Estimates, from a fitted model

- SiPt2O4: ML-estimated transverse velocity ~ 2.53 km/s